Surrogate-model predictions (not first-principles results):

tetragonal Co$_{4}$Zr$_{4}$Ge$_{7}$ (I4/mmm, tetragonal) by ML-r2SCAN meta-GGA → lowest plasma frequency 1.72 eV